Properties predicted by machine learning for materials that may not exist.

Calculations on non-crystalline Si25.3B15.5O29.6N29.6 with ML-r²SCAN+rVV10 (remark: a learned potential made the glass) yield a formation energy per atom of -1.81 eV/atom.
With ML-r²SCAN+rVV10, we obtain for non-crystalline Si22.2Ba11.1Hf3.7O63 (remark: a learned potential made the glass) a formation energy per atom of -3.21 eV/atom.
Calculations on non-crystalline tungsten-gallium-tellurium (17 at.% W, 14 at.% Ga and 69 at.% Te) with ML-r²SCAN+rVV10 (remark: a learned potential made the glass) yield a formation energy per atom of -0.12 eV/atom.
Calculations on non-crystalline Hf24.9Lu10.2O65 with ML-r²SCAN+rVV10 (remark: a learned potential made the glass) yield a formation energy per atom of -3.75 eV/atom.